According to ML-r²SCAN, a-SiO2/(Y,Ti)O_x/a-HfO2 (Y:Ti = 75:25 in the interlayer) (remark: a learned potential made the glass; this method failed a lab check; the HfO2 is largely crystalline) has a V_t shift of -0.28 V. According to ML-r²SCAN, a-SiO2/(B,La)O_x/a-HfO2 (B:La = 50:50 in the interlayer) (remark: a learned potential made the glass; this method failed a lab check; the HfO2 is largely crystalline) has a V_t shift of -0.47 V. According to ML-r²SCAN, BiO_x-inserted amorphous SiO2/HfO2 (remark: a learned potential made the glass; this method failed a lab check; the HfO2 is largely crystalline) has a V_t shift of -0.72 V. According to ML-r²SCAN, a-SiO2/(Mo,Zr)O_x/a-HfO2 (Mo:Zr = 50:50 in the interlayer) (remark: a learned potential made the glass; this method failed a lab check; the HfO2 is largely crystalline) has a V_t shift of -0.18 V. According to ML-r²SCAN, a stack with a mixed oxide of lithium (50%) and lanthanum (50%) between amorphous SiO2 and amorphous HfO2 at a coverage of 3.6×10¹⁴ cations/cm² (remark: a learned potential made the glass; this method failed a lab check; the HfO2 is largely crystalline) has a V_t shift of -0.78 V. At the ML-r²SCAN level, a-SiO2/(Ti,La)O_x/a-HfO2 (Ti:La = 75:25 in the interlayer) (remark: a learned potential made the glass; this method failed a lab check; the HfO2 is largely crystalline) shows a V_t shift of -0.22 V. At the ML-r²SCAN level, a-SiO2/(Tl,W)O_x/a-HfO2 (Tl:W = 75:25 in the interlayer) (remark: a learned potential made the glass; this method failed a lab check; the HfO2 is largely crystalline) shows a V_t shift of -0.98 V. At the ML-r²SCAN level, amorphous SiO2/HfO2 with an oxide layer of 75% C and 25% Tl (remark: a learned potential made the glass; this method failed a lab check; the HfO2 is largely crystalline) shows a V_t shift of -0.96 V. At the ML-r²SCAN level, a-SiO2/(P,U)O_x/a-HfO2 (P:U = 75:25 in the interlayer) (remark: a learned potential made the glass; this method failed a lab check; the HfO2 is largely crystalline) shows a V_t shift of -0.53 V. According to ML-r²SCAN, a-SiO2/(Cs,Po)O_x/a-HfO2 (Cs:Po = 50:50 in the interlayer) (remark: a learned potential made the glass; this method failed a lab check; the HfO2 is largely crystalline) has a V_t shift of -1.61 V. According to ML-r²SCAN, amorphous SiO2/HfO2 with an oxide layer of 50% Mo and 50% In (remark: a learned potential made the glass; this method failed a lab check; the HfO2 is largely crystalline) has a V_t shift of -0.19 V. According to ML-r²SCAN, amorphous SiO2/HfO2 with an oxide layer of 75% Al and 25% La (remark: a learned potential made the glass; this method failed a lab check; the HfO2 is largely crystalline) has a V_t shift of -0.16 V. At the ML-r²SCAN level, a-SiO2/(Lu,V)O_x/a-HfO2 (Lu:V = 50:50 in the interlayer) (remark: a learned potential made the glass; this method failed a lab check; the HfO2 is largely crystalline) shows a V_t shift of -0.12 V. At the ML-r²SCAN level, amorphous SiO2/HfO2 with an oxide layer of V, at 3.6×10¹⁴ cations/cm² (remark: a learned potential made the glass; this method failed a lab check; the HfO2 is largely crystalline) shows a V_t shift of -0.23 V. At the ML-r²SCAN level, a-SiO2/(Ho,V)O_x/a-HfO2 (Ho:V = 50:50 in the interlayer) (remark: a learned potential made the glass; this method failed a lab check; the HfO2 is largely crystalline) shows a V_t shift of -0.20 V. According to ML-r²SCAN, a-SiO2/(Al,Nd)O_x/a-HfO2 (Al:Nd = 75:25 in the interlayer) (remark: a learned potential made the glass; this method failed a lab check; the HfO2 is largely crystalline) has a V_t shift of -0.12 V. According to ML-r²SCAN, a-SiO2/(Na,Mg)O_x/a-HfO2 (Na:Mg = 75:25 in the interlayer) (remark: a learned potential made the glass; this method failed a lab check; the HfO2 is largely crystalline) has a V_t shift of -1.32 V. According to ML-r²SCAN, a-SiO2/(Ba,Tm)O_x/a-HfO2 (Ba:Tm = 50:50 in the interlayer) (remark: a learned potential made the glass; this method failed a lab check; the HfO2 is largely crystalline) has a V_t shift of -0.89 V. At the ML-r²SCAN level, a-SiO2/(Ga,Tc)O_x/a-HfO2 (Ga:Tc = 75:25 in the interlayer) (remark: a learned potential made the glass; this method failed a lab check; the HfO2 is largely crystalline) shows a V_t shift of 0.02 V. At the ML-r²SCAN level, amorphous SiO2/HfO2 with an oxide layer of 75% Ce and 25% Ga (remark: a learned potential made the glass; this method failed a lab check; the HfO2 is largely crystalline) shows a V_t shift of -0.41 V. At the ML-r²SCAN level, a-SiO2/(Na,Nb)O_x/a-HfO2 (Na:Nb = 50:50 in the interlayer) (remark: a learned potential made the glass; this method failed a lab check; the HfO2 is largely crystalline) shows a V_t shift of -1.03 V. At the ML-r²SCAN level, a-SiO2/(Eu,Cs)O_x/a-HfO2 (Eu:Cs = 75:25 in the interlayer) (remark: a learned potential made the glass; this method failed a lab check; the HfO2 is largely crystalline) shows a V_t shift of -0.82 V. According to ML-r²SCAN, a-SiO2/(Sm,Pr)O_x/a-HfO2 (Sm:Pr = 50:50 in the interlayer) (remark: a learned potential made the glass; this method failed a lab check; the HfO2 is largely crystalline) has a V_t shift of -0.56 V. According to ML-r²SCAN, a-SiO2/(Ho,Tl)O_x/a-HfO2 (Ho:Tl = 75:25 in the interlayer) (remark: a learned potential made the glass; this method failed a lab check; the HfO2 is largely crystalline) has a V_t shift of -0.56 V. According to ML-r²SCAN, a-SiO2/(Ag,Ac)O_x/a-HfO2 (Ag:Ac = 75:25 in the interlayer) (remark: a learned potential made the glass; this method failed a lab check; the HfO2 is largely crystalline) has a V_t shift of -0.92 V. According to ML-r²SCAN, a-SiO2/(Yb,Ta)O_x/a-HfO2 (Yb:Ta = 75:25 in the interlayer) (remark: a learned potential made the glass; this method failed a lab check; the HfO2 is largely crystalline) has a V_t shift of -0.17 V. At the ML-r²SCAN level, a-SiO2/(Tl,Ga)O_x/a-HfO2 (Tl:Ga = 75:25 in the interlayer) (remark: a learned potential made the glass; this method failed a lab check; the HfO2 is largely crystalline) shows a V_t shift of -1.04 V. At the ML-r²SCAN level, amorphous SiO2/HfO2 with an oxide layer of 50% Ba and 50% Yb (remark: a learned potential made the glass; this method failed a lab check; the HfO2 is largely crystalline) shows a V_t shift of -0.92 V. At the ML-r²SCAN level, a-SiO2/(Ac,Th)O_x/a-HfO2 (Ac:Th = 50:50 in the interlayer) (remark: a learned potential made the glass; this method failed a lab check; the HfO2 is largely crystalline) shows a V_t shift of -0.51 V. At the ML-r²SCAN level, amorphous SiO2/HfO2 with an oxide layer of 50% Al and 50% Sc (remark: a learned potential made the glass; this method failed a lab check; the HfO2 is largely crystalline) shows a V_t shift of -0.02 V. At the ML-r²SCAN level, a-SiO2/(Eu,Y)O_x/a-HfO2 (Eu:Y = 50:50 in the interlayer) (remark: a learned potential made the glass; this method failed a lab check; the HfO2 is largely crystalline) shows a V_t shift of -0.42 V. At the ML-r²SCAN level, a-SiO2/(Gd,Mg)O_x/a-HfO2 (Gd:Mg = 75:25 in the interlayer) (remark: a learned potential made the glass; this method failed a lab check; the HfO2 is largely crystalline) shows a V_t shift of -0.44 V.